Machine-learning estimates, not calculations

Formula  Case  Method  Remark  Result
m-hafnia  nearest-neighbor La(Hf)–O(i) pair  estimated hybrid DFT (HSE06)  -  Eb for EF at midgap (isolated defects minus complex) 0.17 eV
silicon (Si)  carbon hopping between interstitial positions, charge state -2  ML-predicted DFT (r2SCAN)  -  migration barrier 0.62 eV
4H-silicon carbide  nearest-neighbor Al(Si)–Te(C) pair  estimated hybrid DFT (HSE06)  -  Eb for neutral defects (isolated defects minus complex) 3.1 eV
m-zirconium dioxide  nearest-neighbor Hf(Zr)–Mn(i) pair  ML-estimated hybrid DFT (HSE06)  shallow levels aren't counted  (4+/3+) thermodynamic transition level below the conduction band edge 3.94 eV